Please note that all values here are machine-learned estimates of the indicated method's results, not actual calculations or measurements. Some random noise has been added.

Checked the ML-predicted r2SCAN segregation energy (best interface site versus semiconductor bulk, negative values favour pile-up) for an interface between TiPt3 and Si (111) containing substitutional Ge on the Si site (remark: an idealized interface) and got -0.1 eV.
Our ML-predicted r2SCAN estimate of the segregation energy per dopant atom for the MoN/Si (110) interface with a single vanadium interstitial (remark: an idealized interface) is about -1.66 eV.
The ML-predicted r2SCAN prediction for the bulk-to-interface transfer energy (dopant energy at the best interface site minus that in the semiconductor) of interstitial Ti located at the Ge (001)/a-TiZrO4 boundary (remark: an idealized interface; a learned potential made the glass) is about -5.0 eV.
Applied to Mg at a site normally held by Ge sitting between the GdSi2 film and the Ge (111) surface (remark: an idealized interface), ML-predicted r2SCAN gives the segregation energy (negative when the best interface site is more stable than a site inside the semiconductor) as -1.7 eV.
The ML-predicted r2SCAN segregation energy (minimum dopant energy over interface sites minus its energy within the semiconductor) for the BaGe/Si (001) heterointerface hosting an interstitial S atom (remark: an idealized interface) is -4.57 eV.
Note that the ML-predicted r2SCAN minimum segregation energy (interface minus semiconductor interior, at the most favourable site) for Ta5Si3 on Si (111) with one H atom in an interstitial position at the interface (remark: an idealized interface) is -1.04 eV.
This section concerns the NbGe2/Si (111) heterointerface hosting substitutional In on the Si site (remark: an idealized interface), whose interface segregation energy in ML-predicted r2SCAN is about -1.51 eV.
For substitutional As at the interface of a-La0.6Al0.4O1.5 on Ge (001) (remark: an idealized interface; a learned potential made the glass), the ML-predicted r2SCAN interfacial dopant segregation energy is 0.1 eV.
Question: For S occupying one Si site placed at the TiSi-on-SiGe (110) interface (remark: an idealized interface), what is the segregation energy (best interface site versus semiconductor bulk, negative values favour pile-up) in ML-predicted r2SCAN? Answer: -2.78 eV.
